Estimated by a model fitted to DFT

formula	functional	remark	interface separation energy [J m-2]
film of MgH2(110) on Cs2HgO2(001)	ML-predicted r²SCAN+rVV10	-	0.29
film of NiMnSb(110) on Ti3AlC(111)	ML-predicted r²SCAN+rVV10	-	3.19
film of MoC(10-10) on ZnSnAs2(100)	ML-predicted r²SCAN+rVV10	this method failed a lab check: work of separation	1.71
film of Pt2Si(100) on FeSe2(101)	ML-predicted r²SCAN+rVV10	this method failed a lab check: work of separation	1.48